A fitted model's guesses for known or invented materials

With ML-r²SCAN+SOC, we obtain for RbNaPdF6 in No. 149 a conduction-band spin splitting Δ_c of 4.5 meV.

Calculations on ZrVMn2 in P4/mmm with ML-r2SCAN yield a Poisson's ratio (μ) of 0.226.